Q: What does ML-r2SCAN+rVV10 give for CdMg6SrO (P4/m)?
A: The plasma frequency is 4.36 eV.

Q: What does ML-r2SCAN meta-GGA give for Lu4Al8Ga8PtW (P3m1)?
A: The plasma frequency is 3.09 eV.

Q: What does ML-r2SCAN meta-GGA give for Cu2Pd4Ba3 (C2/m)?
A: The plasma frequency is 2.97 eV.

Q: What does ML-r2SCAN+rVV10 give for Ta2CBi2 (R-3m)?
A: The plasma frequency is 5.27 eV.

Q: What does ML-r2SCAN meta-GGA give for La6GeNiIn2 (P4/nmm)?
A: The plasma frequency is 2.20 eV.

Task: estimate the ML-r2SCAN meta-GGA result for Au2Y3La2 (C2/m).
Answer: plasma frequency 2.27 eV

Task: estimate the ML-r2SCAN meta-GGA result for TbHf2AlCr4C5 (P3m1).
Answer: plasma frequency 1.81 eV

Task: estimate the ML-r2SCAN meta-GGA result for Au8Ni3In10AlLa4 (P3m1).
Answer: plasma frequency 3.91 eV

Q: What does ML-r2SCAN meta-GGA give for PtCuSr2 (P6_3/mmc)?
A: The plasma frequency is 3.71 eV.

Task: estimate the ML-r2SCAN meta-GGA result for Co4Sc3B7 (Cmcm).
Answer: plasma frequency 2.14 eV

Q: What does ML-r2SCAN meta-GGA give for Ca2Ni3CuSb4 (P-4m2)?
A: The plasma frequency is 4.01 eV.

Q: What does ML-r2SCAN meta-GGA give for AgZr2Mg (P4/mmm)?
A: The plasma frequency is 3.85 eV.